1. Zr₃TaRu₄ in Pmmm: ML-DFT (r2SCAN) plasma frequency 4.49 eV